Surrogate-model predictions

2H-WSe2 (P63/mmc), Mn on W's site next to Ti on W's site; ML-HSE06 (remark: shallow levels aren't counted); (−2/−1) charge transition level above the VBM: 1.37 eV
wurtzite aluminum nitride (P63mc, no. 186), iron–lithium defect pair (Fe_Al–Li_Al); estimated HSE06 (remark: shallow levels aren't counted); (−1/0) charge transition level above the VBM: 1.14 eV
β-silicon nitride, boron–vacancy defect pair (B_Si–V_Si); estimated HSE06 (remark: shallow levels aren't counted); (−4/−3) charge transition level above the VBM: 3.55 eV
fluorite calcium fluoride, strontium–cobalt defect pair (Sr_Ca–Co_i); estimated HSE06 (remark: shallow levels aren't counted); (+1/+2) charge transition level above the VBM: 3.86 eV
C (Fd-3m), Si on C's site next to interstitial Be; ML-HSE06 (remark: shallow levels aren't counted); (0/+1) charge transition level above the VBM: 3.26 eV
hexagonal lanthana, complex formed by an yttrium dopant on a lanthanum site and an interstitial vanadium atom; surrogate HSE06 (remark: shallow levels aren't counted); (−1/0) charge transition level above the VBM: 4.65 eV
Cu2O (Pn-3m), Cl on O's site next to S on O's site; ML-predicted HSE06 (remark: shallow levels aren't counted); (−1/+1) charge transition level above the VBM: 1.3 eV
wurtzite GaN (P63mc), F on N's site next to a vacancy of N; estimated HSE06 (remark: shallow levels aren't counted); (0/+1) charge transition level above the VBM: 2.98 eV
wurtzite zinc(II) oxide, niobium–fluorine defect pair (Nb_Zn–F_i); ML-estimated HSE06 (remark: shallow levels aren't counted); (+1/+2) charge transition level above the VBM: 1.87 eV
rhombohedral LAO (R-3c, no. 167), germanium–cobalt defect pair (Ge_La–Co_i); estimated HSE06 (remark: shallow levels aren't counted); (+3/+4) charge transition level above the VBM: 1.07 eV
β-gallium(III) oxide, iron–molybdenum defect pair (Fe_Ga–Mo_Ga); ML-HSE06 (remark: shallow levels aren't counted); (0/+1) charge transition level above the VBM: 3.05 eV
disilicon dinitride oxide (Cmc21, no. 36), aluminum–zirconium defect pair (Al_Si–Zr_Si); surrogate HSE06 (remark: shallow levels aren't counted); (0/+1) charge transition level above the VBM: 0.11 eV
diamond cubic Si (Fd-3m), interstitial Na next to interstitial Na; ML-HSE06 (remark: shallow levels aren't counted); (0/+2) charge transition level above the VBM: 0.98 eV
cubic yttria (Ia-3, no. 206), nitrogen–iron defect pair (N_O–Fe_i); ML-predicted HSE06 (remark: shallow levels aren't counted); (+5/+7) charge transition level above the VBM: 0.49 eV
IGZO (P2/m, no. 10), aluminum–tellurium defect pair (Al_Zn–Te_O), chemically ordered alloy; ML-estimated HSE06 (remark: shallow levels aren't counted); (+3/+5) charge transition level above the VBM: 0.09 eV
4H-silicon carbide (P63mc, no. 186), complex formed by a vanadium dopant on a silicon site and an interstitial lithium atom; ML-estimated HSE06 (remark: shallow levels aren't counted); (+1/+2) charge transition level above the VBM: 0.63 eV
m-hafnia, beryllium–fluorine defect pair (Be_Hf–F_i); estimated HSE06 (remark: shallow levels aren't counted); (−3/−1) charge transition level above the VBM: 2.35 eV
bixbyite In2O3 (Ia-3), P on O's site next to interstitial F; ML-estimated HSE06 (remark: shallow levels aren't counted); (+2/+4) charge transition level above the VBM: 1.62 eV
sapphire (aluminum oxide), calcium–hafnium defect pair (Ca_Al–Hf_Al); estimated HSE06 (remark: shallow levels aren't counted); (−1/0) charge transition level above the VBM: 7.19 eV
bromellite (beryllia), indium–fluorine defect pair (In_Be–F_i); surrogate HSE06 (remark: shallow levels aren't counted); (0/+1) charge transition level above the VBM: 1.32 eV
alpha-quartz silicon dioxide (P3221, no. 154), oxygen–tellurium defect pair (O_Si–Te_O); ML-HSE06 (remark: shallow levels aren't counted); (+2/+3) charge transition level above the VBM: 0.22 eV
2H-tungsten disulphide (P63/mmc, no. 194), cadmium–oxygen defect pair (Cd_W–O_i); ML-predicted HSE06 (remark: shallow levels aren't counted); (−3/−2) charge transition level above the VBM: 1.3 eV
rutile stannic oxide, arsenic–hydrogen defect pair (As_O–H_i); ML-HSE06 (remark: shallow levels aren't counted); (+2/+4) charge transition level above the VBM: 1.01 eV
2H-molybdenum disulphide, indium–phosphorus defect pair (In_Mo–P_S); surrogate HSE06 (remark: shallow levels aren't counted); (−1/0) charge transition level above the VBM: 0.21 eV